The numbers that follow are not calculations or measurements: all are machine-learned estimates of what the specified method would give. Some random noise has been added.

For the work of separation after relaxation of Rh(111) on PdCoO₂(01-12) with 10.2 Zr atoms per square nanometre trapped beneath the film (remark: this method has passed no lab check, and failed one on pairs that react), surrogate r2SCAN+rVV10 yields 3.5 J m⁻².
Modelling the Zn interstitial at the interface that Si(001) forms with Pt₂Ge (remark: an idealized interface) with surrogate DFT-r2SCAN, one finds that the interface segregation energy is -2.6 eV.
Based on surrogate DFT-HSE06, the Eb (> 0 is attractive) for neutral pair from neutral constituents for copper in an interstitial position adjacent to gold in an interstitial position in α-quartz germanium dioxide is estimated at about 2.45 eV.
[surrogate DFT-HSE06] The association energy (positive means attraction) for neutral pair from neutral constituents for a Ga dopant on a Zn site adjacent to a Ru interstitial defect (Ga$_\text{Zn}$–Ru$_\text{i}$) in cubic zinc(II) sulfide is 0.9 eV.
The table lists the surrogate DFT-HSE06 binding energy E_b (neutral defects, positive if bound) for the C self-interstitial paired with Nb in an interstitial position in 3C-SiC (#216) as 2.4 eV.
The surrogate DFT-HSE06 functional places the binding energy of the complex for neutral pair from neutral constituents (> 0 is attractive) for As on La's site next to Mg on La's site in rhombohedral LaAlO3 (R-3c) at 3.9 eV.
If you need the relaxed separation work for the Ag(111)/C49-type TiSi₂(111) boundary decorated with B at a dose of 1.2e15 cm^-2 (remark: not checked against measurements), surrogate DFT-r2SCAN gives 1.04 J m⁻².
For the Rh(001)-on-LiNbO₃(11-20) interface carrying 1.1e15 atoms/cm² of S (remark: not checked against measurements), we find the surrogate DFT-r2SCAN interfacial work of separation (both surfaces relaxed, impurity retained by the one that binds it more strongly) to be 0.1 J m⁻².
Evaluating the binding energy Eb (positive if bound) for neutral pair from neutral constituents for the Cr_Zr-Nᵢ complex in baddeleyite (zirconia) with surrogate DFT-HSE06 gives about 2.1 eV.
Surrogate r2SCAN+rVV10 relaxed separation work for Ag(001) on Ti-terminated Ti₅Si₃(0001) with C at a dose of 1.0e15 cm^-2 between them (remark: this method has passed no lab check, and failed one on pairs that react): about 1.3 J m⁻².
With the surrogate DFT-r2SCAN functional, the bulk-to-interface segregation energy for Zn on a host lattice site at the plane of contact between Nb₆C₅ and Si(111) (remark: an idealized interface) works out to -2.4 eV.
Modelling interstitial S sitting between the V₃Ge film and the Si(111) surface (remark: an idealized interface) with surrogate DFT-r2SCAN, one finds that the dopant segregation energy (positive if the dopant prefers the semiconductor interior to every interface site) is about -1.7 eV.
Density functional theory with surrogate DFT-r2SCAN puts the work of adhesion (energy per area to part the interface into relaxed surfaces, leaving the impurity where the energy is lower) for an overlayer of Ag(111) on ZrN(001) with C at 1/2 monolayer coverage at the buried interface (remark: not checked against measurements) at 0.9 J m⁻².
The short answer is that the surrogate DFT-HSE06 binding energy E_b (positive = bound) for neutral pair from neutral constituents for Pt on Si's site next to interstitial S in diamond cubic Si (Fd-3m) is 1.39 eV.
Turning to Au substituting for Si complexed with the Cu interstitial in zinc blende GeSi (long-range-ordered alloy), the surrogate DFT-HSE06 binding energy (positive if they attract) (between neutral defects) amounts to 1.3 eV.
